Surrogate-model predictions

We ran surrogate r2SCAN+rVV10 on F-43m GaP(110) on F-43m ZnTe(110) and found that its work of separation W_sep is 0.22 J m⁻².
When a hexagonal Pt₂B(0001)/orthorhombic V₂B₃(010) junction is calculated with surrogate r2SCAN+rVV10, the work of separation W_sep is 4.54 J m⁻².
We ran surrogate r2SCAN+rVV10 on a tetragonal Ca₄Sb₂O(001)/tetragonal TeO₂(101) junction and found that its work of separation W_sep is 1.08 J m⁻².
When a tetragonal NbPd₃(112)/hexagonal LiO(0001) junction is calculated with surrogate r2SCAN+rVV10 (remark: this method failed a lab check: work of separation), the work of separation W_sep is 1.16 J m⁻².
When a tetragonal Co₂B(110)/α-MoGe₂(001) junction is calculated with surrogate r2SCAN+rVV10, the work of separation W_sep is 4.15 J m⁻².
When P3121 Se(10-10) on P4bm Ba2TiSi2O8(100) is calculated with surrogate r2SCAN+rVV10, the work of separation W_sep is 0.41 J m⁻².
When a hexagonal Co(101̄1)/hexagonal Na₃As(0001) junction is calculated with surrogate r2SCAN+rVV10 (remark: this method failed a lab check: work of separation), the work of separation W_sep is 1.3 J m⁻².
We ran surrogate r2SCAN+rVV10 on a β-W(100)/β-Ta₂N(101̄0) junction and found that its work of separation W_sep is 5.81 J m⁻².
When Tl(0001) bonded to Pd₂Si(112̄1) (Fe2P structure) is calculated with surrogate r2SCAN+rVV10 (remark: this method has passed no lab check, and failed one on pairs that react), the work of separation W_sep is 1.51 J m⁻².
When a monoclinic Ta₂Te₃(201̄)/orthorhombic Ni₃B(010) junction is calculated with surrogate r2SCAN+rVV10, the work of separation W_sep is 1.81 J m⁻².
We ran surrogate r2SCAN+rVV10 on P21/m MoTe2(001) on Pm-3m LaPb3(111) and found that its work of separation W_sep is 0.61 J m⁻².
We ran surrogate r2SCAN+rVV10 on a 6H SiC(0001)B/hexagonal GaN(0001)A junction and found that its work of separation W_sep is 6.28 J m⁻².